formula & space group & method & compression modulus [GPa] \\
\hline
sodium lanthanum oxide & C2/m & ML-r²SCAN & 73 \\
PtCo5Ga2 & I4/mmm & ML-r²SCAN & 188 \\
Sr₂SbGe₃ & Fmmm & ML-r²SCAN & 44.7 \\
Nb₈Co₆WC₁₅ & P4/mmm & ML-r²SCAN & 306 \\
YZrAsS5 & P21/c & ML-r2SCAN+rVV10 & 42.4 \\
Ta5Mo4Co & P4/mmm & ML-r²SCAN & 233 \\
Pb2Nb2O7 & C2/m & ML-r2SCAN+U & 62 \\
Ti₃Nb₂Al₂V₃Ag₂C₇ & R3̄m & ML-r²SCAN & 189 \\
La₁₅Y₂SiSnPt₂ & P4̄m2 & ML-r2SCAN+rVV10 & 39.3 \\
MgAuO₂ & Cmmm & ML-r2SCAN+U & 146 \\
ScHfCoCu & F4̄3m & ML-r²SCAN & 120 \\
In₂Hg₆B₄W & R3̄m & ML-r2SCAN+rVV10 & 74 \\